At the ML-r2SCAN level, cesium scandium sulfide (CsSc3S5) in C2/m (300 K) shows a coherences' conductivity κC as a percentage of total lattice thermal conductivity of 8.

At the ML-r2SCAN level, francium neodymium ruthenium oxide (FrNd2RuO6) in P21/c (300 K) shows a coherences' conductivity κC as a percentage of total lattice thermal conductivity of 14.

At the ML-r2SCAN+rVV10 level, strontium calcium cadmium telluride (Sr16Ca3CdTe20) in I-4 (300 K) shows a coherences' conductivity κC as a percentage of total lattice thermal conductivity of 9.

At the ML-r2SCAN+rVV10 level, Ba2InSbSe5 in Cmc21 (at 300 K) shows a coherences' conductivity κC as a percentage of total lattice thermal conductivity of 19.